Lu2CdSe4 [Fd-3m], neutral Se vacancy, Se-rich | ML-r²SCAN+rVV10 | formation energy 3.5 eV
KTaO₃/SrZrO₃ heterojunction on NdScO₃(001) | an ML model of a dielectric-dependent hybrid + spin-orbit coupling (remark: this method failed a lab check) | electron barrier from the first layer into the second 1.8 eV
TlKTe₃ [P2₁/c, No. 14] | ML-r2SCAN meta-GGA | bulk modulus 13 GPa
SrNb₄O₆(001) deposited on Cs₂HgO₂(110), coincidence cell 3 | ML-r²SCAN+rVV10 (remark: this method failed a lab check) | work of separation 1.1 J/m²